At the ML-HSE06 with spin–orbit coupling level, Cd0.1875Mg0.8125Te/Zn0.25Cd0.75Te on CdTe(110) (remark: this method failed a lab check) shows a VBO (Cd0.1875Mg0.8125Te relative to Zn0.25Cd0.75Te) of -0.58 eV. At the ML-r2SCAN+rVV10 level, a Ni (111) coating on Ti-terminated Mn5Si3-type Ti5Si3 (0001) (remark: this method failed a lab check) shows a separation work of 4.17 J/m2. At the ML-r2SCAN+rVV10 level, PrAsI6 [C2] shows a shear modulus of 6.5 GPa. At the ML-r²SCAN level, Y2Co3IrSi4 [P-4m2] shows a plasma frequency of 3.89 eV.